Machine-learning estimates:

ML-r²SCAN predicts that Sr6Eu4Ti4Si3O26 (space group P21) (at a temperature of 300 K) has an isotopically pure lattice thermal conductivity of 1.64 W/(m K).